These calculated values have been blurred a little, so none is exact

With approximate HSE06, we obtain for K hopping between interstitial positions in rutile germanium dioxide (q=+1) a ΔE_m ([0 0 1] direction) of 0.2 eV.
With approximate HSE06, we obtain for substitutional Ti on the Hf site neighboring a missing Si atom (Ti(Hf)–v(Si)) in zircon-type hafnium silicate (remark: Ti_Hf–v_Si can rearrange into a lower defect; v_Si can rearrange into a lower defect) a binding energy E_b ((Ti(Hf)–v(Si))⁻ from Ti(Hf)⁰ + v(Si)⁻, isolated defects minus complex) of 0.46 eV.